Machine-learning estimates.

- TaWPt2 [I4/mmm], (213) surface: ML-r2SCAN meta-GGA surface energy γ 2.76 J/m^2